Machine-learning estimates, not calculations

Compound & Method & Remark & Result \\
\hline
I41/amd YSi2(001) on P41212 MgAs4(100) & ML-r2SCAN+rVV10 & this method failed a lab check: work of separation & interface separation energy 0.9 J m⁻² \\
Sr2NBr (10-11)/Na2PtO2 (011) & ML-r2SCAN+rVV10 & - & interface separation energy 0.4 J m⁻² \\
Ti5Si3 (10-11)/Pd3Te2 (010) & ML-r2SCAN+rVV10 & - & interface separation energy 3.5 J m⁻² \\
V3Sb (110)/MgTe2 (110) & ML-r2SCAN+rVV10 & this method failed a lab check: work of separation & interface separation energy 3.5 J m⁻² \\
Si (100)/SrO2 (001) & ML-r2SCAN+rVV10 & - & interface separation energy 2.9 J m⁻² \\
Ta2Ni (110)/TiSb2 (101) & ML-r2SCAN+rVV10 & - & interface separation energy 3.5 J m⁻² \\
Ta5Ge3 (110)/W5Si3 (110) & ML-r2SCAN+rVV10 & - & interface separation energy 5.3 J m⁻² \\
BiFeO3 (11-20)/LiBr (110) & ML-r2SCAN+rVV10 & - & interface separation energy 1.1 J m⁻² \\
P42/mnm Ti2N(110) on P3121 IrGe4(0001) & ML-r2SCAN+rVV10 & - & interface separation energy 4.1 J m⁻² \\
Os (0001)/In2Ge2O7 (010) & ML-r2SCAN+rVV10 & this method failed a lab check: work of separation & interface separation energy 1.8 J m⁻² \\
Sc4C3 (100)/Zr3GeO8 (001) & ML-r2SCAN+rVV10 & - & interface separation energy 2.5 J m⁻² \\
YAg (110)/ZnSe (110) & ML-r2SCAN+rVV10 & this method failed a lab check: work of separation & interface separation energy 1.7 J m⁻² \\
interface between Ba (110) and ruthenium diboride-structured OsB2 (210) & ML-r2SCAN+rVV10 & this method has passed no lab check, and failed one on pairs that react & work of interfacial separation per unit area 2.1 J m⁻² \\
AcH2 (111)/Zr5Al3C (0001) & ML-r2SCAN+rVV10 & - & interface separation energy 1.8 J m⁻² \\
TiSi2 (001) [Cmcm]/Re (10-10) & ML-r2SCAN+rVV10 & - & interface separation energy 4.7 J m⁻² \\
Mg (0001)/Pd7Se4 (110) & ML-r2SCAN+rVV10 & - & interface separation energy 2.5 J m⁻² \\